Approximate values: calculated results with some random noise added.

The short answer is that the approximate r2SCAN+rVV10 with HSE06 band edges CBO (Ca4As2O − HfPdSn) for I4/mmm Ca4As2O(001) on F-43m HfPdSn(100) is about -0.02 eV.
Question: For interstitial N (N_i) diffusion in hcp cobalt, what is the migration energy barrier Em parallel to the (0 0 1) plane in approximate r²SCAN? Answer: 1.28 eV.
Going by approximate HSE, the association energy for neutral defects (> 0 is attractive) for a pair made of a Mg atom occupying a Ga lattice site and a Zn atom occupying a Ga lattice site (Mg_Ga–Zn_Ga) in zinc-blende gallium arsenide (remark: Mg_Ga–Zn_Ga(-1) may not be converged) should be about 0.16 eV.
For a LiRhO2(0001)/Si3Ge(210) [diamond structure (310)] stack, approximate r2SCAN+rVV10 gives the ideal work of separation as 1.01 J/m2.
For the ideal work of separation of an Ir3Ge7(100)/ZrSi(010) stack, approximate r2SCAN+rVV10 yields 2.10 J/m2.
With approximate r²SCAN, the impurity energy at the interface relative to the Ge interior for H in an interfacial interstitial site of the Ge-on-Si(001) heterostructure (1.69×10¹⁴ atoms/cm²) is -0.3 eV.
Density functional theory with approximate HSE puts the E_CBM - E(+/0) for a Ca atom occupying an Y lattice site (Ca_Y) in bixbyite yttrium oxide (remark: the host may rearrange around Ca_Y(+1)) at 5.51 eV.
Applied to substitutional S on Ge site 1 of plane 5, with 4 Ge nearest neighbors, in sample 1 of an amorphous Ti0.50Ge0.50 contact to Ge, approximate r2SCAN (VASP, relaxed) gives the energy of segregation from the bulk as -0.24 eV.
In approximate HSE, the migration energy barrier Em parallel to the (1 0 0) plane associated with interstitial Cl (Cl_i) diffusion in monoclinic zirconia (singly negative) (remark: The r2SCAN search in 240 sites also met a path whose top is at only about 1.1 eV) is 1.64 eV.
Approximate r2SCAN+rVV10 with HSE06 band edges predicts the CBO (ZnS − CaTe) for cubic ZnS(110) on a CaTe(100) substrate to be about -0.32 eV.
For substitutional S on Ge or Si sites at the Ge/Si0.25Ge0.75(001) interface (0.79×10¹⁴ atoms/cm²) (remark: the alloy is an ordered stand-in), approximate r²SCAN gives the impurity energy at the interface relative to the Ge interior as 0.0 eV.
The predicted CBO (BiO2 − SeO2) for C2/c BiO2(100) on P42/mbc SeO2(100), using approximate r2SCAN+rVV10 with HSE06 band edges, is about 0.00 eV.
The association energy for Al_Hf^- + W_Hf^3- -> (Al_Hf–W_Hf)^4- (> 0 is attractive) obtained with approximate PBE0 for Al on Hf's site next to W on Hf's site in HfZrO4 (Pc, an ordered alloy) (remark: some electrons of Al_Hf–W_Hf(-4) may be the host's own; Al_Hf–W_Hf(-4) may not be converged; some electrons of W_Hf(-3) may be the host's own) is about -0.22 eV.
The approximate HSE value of the association energy for neutral defects (> 0 is attractive) for a pair made of a P atom occupying a Te lattice site and a Te vacancy defect (P_Te–v_Te) in zinc-blende cadmium telluride (F-43m, no. 216) is about 0.90 eV.
According to approximate r²SCAN, the segregation energy E_seg from the Si0.5Ge0.5 interior for Pb substituting for Ge or Si at the interface between Si0.5Ge0.5 and the Ge(001) substrate (0.78×10¹⁴ atoms/cm²) (remark: the alloy is an ordered stand-in) equals -0.01 eV.
Note that the approximate HSE E_CBM - E(-/2-) for Cl on O's site next to Si on Al's site in α-Al2O3 (R-3c) (remark: Cl_O–Si_Al(-2) has rearranged away from the named sites; the host may rearrange around Cl_O–Si_Al(-2)) is about 0.8 eV.
The approximate r2SCAN (VASP, relaxed, force limit: 0.01, spin orbit: False) result for the energy of segregation from the bulk of Sn for Si in plane 4 (site 1, with 4 Si as neighbours) at a contact of amorphous Mo0.33Si0.67 on Si, sample 3 is 0.56 eV.
The predicted E_seg at the most stable site for Mo with Si in solid solution (600 K), using approximate r²SCAN, is -1.65 eV.
